Surrogate-model predictions

With ML-predicted r2SCAN+rVV10, we obtain for cubic ScAl₃(111)/rhombohedral Bi₂Se₃(0001) (remark: this method failed a lab check: work of separation) a work per unit area to separate the interface into two free surfaces of 0.66 J/m².

Calculations on monoclinic NbSb₂(201̄)/wurtzite-derived Mg₂PN₃(100) with ML-predicted r2SCAN+rVV10 (remark: this method failed a lab check: work of separation) yield a work per unit area to separate the interface into two free surfaces of 0.72 J/m².

With ML-predicted r2SCAN+rVV10, we obtain for I4/mmm ZrH2(101) on P3121 IrGe4(10-11) a work per unit area to separate the interface into two free surfaces of 1.87 J/m².

Calculations on MAX-phase V₂GaC(101̄0)/hexagonal AgCoO₂(101̄0) with ML-predicted r2SCAN+rVV10 (remark: this method failed a lab check: work of separation) yield a work per unit area to separate the interface into two free surfaces of 2.51 J/m².

With ML-predicted r2SCAN+rVV10, we obtain for cubic CoSi₂(110)/rhombohedral RbPrSe₂(101̄4) (remark: this method failed a lab check: work of separation) a work per unit area to separate the interface into two free surfaces of 0.88 J/m².

Calculations on fcc Al(110)/cubic Ar(100) with ML-predicted r2SCAN+rVV10 (remark: this method failed a lab check: work of separation) yield a work per unit area to separate the interface into two free surfaces of 0.15 J/m².

Calculations on L12 ScRh₃(100)/TiSi₂(010) (Cmcm) with ML-predicted r2SCAN+rVV10 yield a work per unit area to separate the interface into two free surfaces of 5.3 J/m².

Calculations on Pm-3m ErMg(110) on Fm-3m TiC(100) with ML-predicted r2SCAN+rVV10 yield a work per unit area to separate the interface into two free surfaces of 2.64 J/m².

Calculations on orthorhombic HfSi(210)/body-centered tetragonal In(001) with ML-predicted r2SCAN+rVV10 yield a work per unit area to separate the interface into two free surfaces of 1.5 J/m².

Calculations on Cmcm NiB(010) on C2/m Al2O3(100) with ML-predicted r2SCAN+rVV10 (remark: this method failed a lab check: work of separation) yield a work per unit area to separate the interface into two free surfaces of 0.85 J/m².

With ML-predicted r2SCAN+rVV10, we obtain for a film of Cu(111) on rhombohedral trifluoride-structured AlF₃(101̄0) (remark: this method failed a lab check: a work of adhesion's change between two substrates) a reversible work per unit area to separate the interface into two free surfaces of 0.23 J/m².

With ML-predicted r2SCAN+rVV10, we obtain for tetragonal MnO₂(100)/tetragonal InPS₄(100) a work per unit area to separate the interface into two free surfaces of 0.53 J/m².